{"compound": "Rb4Ti8V6Sn3O39", "space_group": "Cm", "system": "(201) slab", "method": "an ML model of the study of adsorption in HSE06 (starting from r²SCAN's structures)", "ΔE_ads(OH) at the HSE06 level [eV]": 1.65}
{"compound": "Cu2MgIn2S5", "space_group": "Cm", "system": "(010) slab", "method": "ML-RPBE", "RPBE ΔE_ads(*O) [eV]": 1.59}
{"compound": "ScTi2Cd", "space_group": "Fm-3m", "system": "(110) slab", "method": "ML-BEEF-vdW, on RPBE's structures", "energy of adsorption E_ad of oxygen at the BEEF-vdW level [eV]": -3.44}
{"compound": "RbNaTi2Ir2S8", "space_group": "Cm", "system": "(010) surface", "method": "an ML model of the study of adsorption in HSE06+D4 (starting from r²SCAN's structures)", "HSE06-D4 adsorption energy of OH [eV]": -0.45}